{"compound": "a-Ta0.55La0.27Sc0.18O2.05", "method": "ML-r2SCAN+rVV10", "remark": "a learned potential made the glass", "Young's modulus [GPa]": 95}
{"compound": "amorphous Ge32Sb37Te31", "method": "ML-r2SCAN+rVV10", "remark": "a learned potential made the glass", "Young's modulus [GPa]": 32.1}
{"compound": "a-Al0.73Y0.23Si0.04O1.52", "method": "ML-r2SCAN+rVV10", "remark": "a learned potential made the glass", "Young's modulus [GPa]": 132}
{"compound": "Ni9W73Zr18 amorphous alloy", "method": "ML-r²SCAN", "remark": "a learned potential made the glass; the modulus is about 15% above a fully relaxed glass's", "Young's modulus [GPa]": 165}
{"compound": "a-Si0.64Mg0.2Al0.16O1.72", "method": "ML-r2SCAN+rVV10", "remark": "a learned potential made the glass", "Young's modulus [GPa]": 82}
{"compound": "a-C0.86B0.1H0.04 (mass density 2.801 g cm⁻³)", "method": "ML-r2SCAN+rVV10", "remark": "a learned potential made the glass", "Young's modulus [GPa]": 531}
{"compound": "a-Se52Si18Te30", "method": "ML-r2SCAN+rVV10", "remark": "a learned potential made the glass", "Young's modulus [GPa]": 14.0}
{"compound": "a-As29Hf28Te43", "method": "ML-r2SCAN+rVV10", "remark": "a learned potential made the glass", "Young's modulus [GPa]": 36.5}
{"compound": "amorphous Ni51C44Nb5 oxide", "method": "ML-r2SCAN+rVV10", "remark": "a learned potential made the glass", "Young's modulus [GPa]": 71}
{"compound": "a-Al0.81Sr0.1Nb0.09O1.54", "method": "ML-r2SCAN+rVV10", "remark": "a learned potential made the glass", "Young's modulus [GPa]": 129}
{"compound": "amorphous Sb56Ga29As15 oxide", "method": "ML-r2SCAN+rVV10", "remark": "a learned potential made the glass", "Young's modulus [GPa]": 83}
{"compound": "La0.6Nb0.3Ge0.1 amorphous alloy", "method": "ML-r2SCAN+rVV10", "remark": "a learned potential made the glass", "Young's modulus [GPa]": 37.5}